These calculated values have been blurred a little, so none is exact.

Applied to a complex of an interstitial H atom and an interstitial H atom in ZB gallium arsenide, approximate r²SCAN gives the binding energy Eb for Hᵢ⁻¹ + Hᵢ⁺¹ ⇌ (Hᵢ-Hᵢ)⁰ (positive means attraction) as about 2.33 eV.
With approximate r²SCAN (VASP, relaxed), the dopant segregation energy referenced to the bulk for substitutional Se on Si site 10 (5 Ti and 4 Si neighbors) in the film of the amorphous Ti₀.₅₀Si₀.₅₀/Si contact (sample 24) is -1.22 eV.
The approximate HSE06 functional places the transition level (+4/+2) above Ev for a complex of Ti replacing Hf and C replacing O in ferroelectric orthorhombic hafnium oxide (remark: the host may rearrange around C_O–Ti_Hf(+4)) at 2.47 eV.
System: the a-ZrO₂–crystalline HfTi interface (remark: a learned potential made the glass); functional: approximate r²SCAN; work of separation with slabs frozen at the interface geometry: 4.5 J/m^2.
Next is Te_As or Te_P at the In₀.₅Ga₀.₅As/InP(001) interface (1.43 x 10^14 cm^-2), where approximate HSE06 puts the energy change on moving the impurity from the interior of InP to the interior of In₀.₅Ga₀.₅As at -0.06 eV.
Next is the 2D heterostructure phosphorene/GaSe, where approximate r²SCAN+rVV10 with HSE06 band edges puts the conduction band offset of phosphorene with respect to GaSe at about -0.7 eV.
When the 2D heterostructure SnS/BiClTe (remark: this method failed a lab check: barrier for holes) is treated with approximate r²SCAN+rVV10 with HSE06 band edges, the valence band offset of BiClTe with respect to SnS is -0.72 eV.
For a Σ5(210) boundary in molybdenum modeled in a 2-fold cell with a roomy-site vacancy plus O and S interstitials at sites 1 and 2 respectively, approximate r²SCAN (Ansatz, on a learned potential's structure, grain ang: 14, mesh ang: 32, relaxed ang: 10) gives the grain boundary segregation energy per defect as about -2.4 eV.
For a complex of F replacing O and Al replacing Hf in HfZrO₄ (HZO) (Pc, ordered alloy structure), approximate r²SCAN gives the E_rel (lowest found at r = 4.74 Å, q = 0, zero at the nearest pair) as about 0.29 eV.
When the Σ13(134) GB of Cu (V_Cu at the tightly packed site) is treated with approximate r²SCAN, the grain boundary segregation energy per defect is -1.2 eV.
This section concerns cubic Li₂Te(111) on an orthorhombic BaMgF₄(010) substrate, whose conduction band offset of Li₂Te with respect to BaMgF₄ in approximate r²SCAN+rVV10 with HSE06 band edges is -0.7 eV.
System: a complex of N replacing O and N replacing O in HfSiO₄ (hafnium silicate) (I4₁/amd); functional: approximate HSE06; binding energy Eb for n-type limit, EF = Ec (positive means attraction): about -0.54 eV.
Approximate HSE06 binding energy Eb for EF = Ev + Eg/2 (positive means attraction) for a complex of an interstitial F atom and a Si-on-C antisite in 4H-silicon carbide (P6₃mc): about 0.47 eV.
If you need the grain boundary segregation energy per defect for a (101̄2) ruthenium grain boundary with oxygen atoms occupying interstices 1 and 2, approximate r²SCAN gives about -1.88 eV.
Evaluating the 3D migration energy Em (upper bound) for Ga hopping between interstitial positions in α-quartz silica (P3₂21, charge state +3) with approximate r²SCAN gives about 1.24 eV.
Within the approximate HSE06 approximation, the binding energy Eb for neutral defects (positive means attraction) for As on Te's site next to In on Cd's site in zinc-blende CdTe (F-43m) takes the value about 2.4 eV.
With the approximate HSE06 functional, the binding energy Eb for neutral defects (positive means attraction) for interstitial H next to interstitial H in CuAu-I ordered InGaAs2 (P-4m2, an ordered alloy) works out to 0.9 eV.
Question: For Al on C's site next to O on C's site in C (Fd-3m), what is the double acceptor level (-1/-2) below Ec in approximate HSE06? Answer: 0.19 eV.
